{"compound": "Tl2TiF6", "space_group": "P63mc", "method": "ML-r²SCAN", "E [GPa]": 24.4}